1. amorphous As-Se-S-Ge (29 at.% Se, 8 at.% S and 4 at.% Ge, balance As): ML-r2SCAN+D3 (remark: a learned potential made the glass) formation energy per atom 0.02 eV per atom
2. Fm-3m Li2S(110) on Fm-3m CaO(100): ML-r2SCAN+rVV10 (remark: this method failed a lab check) work of interfacial separation 0.58 J/m²
3. mercury copper oxide (Hg3CuO4) (Pm-3m): ML-r2SCANh (remark: without LO-TO splitting) top zone-centre optical mode 466 cm-1
4. Zr0.6Sr0.4O1.6/gallium nitride heterojunction: ML-r2SCAN with hybrid band edges (remark: a learned potential made the glass; this method failed a lab check) conduction band step from GaN to Zr0.6Sr0.4O1.6 1.77 eV
5. monolayer MoSSe (Se side down) supported on antimony(0001): ML-r2SCAN+rVV10 work per unit area to rigidly separate the interface 0.24 J/m²
6. LiGaSi2O6 (C2/c), molybdenum dopant on a lithium site (MoLi): ML-r2SCAN+rVV10 with HSE06 band edges (remark: further charges may be stable) (−/0) thermodynamic transition level above the valence band edge 5.64 eV
7. CuGa3As2Te2 (P-4m2): ML-r2SCAN and r2SCAN+rVV10 static k value 14.0
8. intermetallic Li2RuGa3(11-20) (P63/mmc): ML-DFT (r2SCAN) vacuum work function 3.97 eV
9. W2GaN (P63/mmc): ML-r2SCAN+rVV10 shear modulus 98 GPa
10. Zr3Lu/hafnium oxide: ML-DFT (r2SCAN) (remark: a learned potential made the glass; this method failed a lab check) EWF 3.40 eV
11. Cs9Zn2AuI6Br12 (P4/mnc): ML-r2SCAN+rVV10 (remark: without LO-TO splitting) top zone-centre optical mode 234 cm-1
12. sodium chloride (001)/rhodium(111) interface: ML-r2SCAN+rVV10 with HSE06 band edges n-type SBH 2.98 eV
13. amorphous tantalum scandium titanium germanium oxide (Sc/(Ta+Sc+Ti+Ge) = 0.3, Ti/(Ta+Sc+Ti+Ge) = 0.24, Ge/(Ta+Sc+Ti+Ge) = 0.06): ML-DFT (r2SCAN) (remark: a learned potential made the glass) static relative permittivity 20.4
14. Te9Pd7 (Pm-3m): ML-DFT (r2SCAN) plasma frequency ωp 4.03 eV
15. yttrium molybdenum nitride (YMoN2) (Pnma): ML-DFT (r2SCAN) compression modulus 233 GPa
16. silver copper ruthenium fluoride (AgCuRuF6) (P42nm): ML-DFT (r2SCAN) compression modulus 76 GPa
17. Cu2BaSb2O4Cr2 (I4/mmm): ML-r2SCAN+rVV10 predicted energy gap 0.00 eV
18. intermetallic ScTaNi4Al2 (P4/mmm): ML-DFT (r2SCAN) plasma frequency ωp 4.23 eV
19. Fm-3m Co2FeAl(100) on P-4m2 AlInAs2(100) [zincblende (110)]: ML-r2SCAN+rVV10 with HSE06 band edges (remark: this method failed a lab check) n-type SBH 0.53 eV
20. monolayer α-In2Se3 (tetrahedral indium down) supported on 1T-TaSe2: ML-r2SCAN+rVV10 work per unit area to rigidly separate the interface 0.25 J/m²
21. tin zirconium selenide (Sn2ZrSe6) (C2/m): ML-r2SCAN+rVV10 predicted energy gap 0.41 eV
22. tetragonal barium molybdate (001)/zircon-type hafnium silicate (100) interface: ML-r2SCAN+rVV10 with HSE06 band edges valence band step from HfSiO4 to BaMoO4 -0.24 eV
23. P (P63/mmc), dilute Ta solute: ML-DFT (r2SCAN) E_sol relative to the pure solute element 0.72 eV
24. Ga3CuSn8S16 (Pcca), at 300 K: ML-r2SCAN+rVV10 κL (isotopically pure) 1.06 W m-1 K-1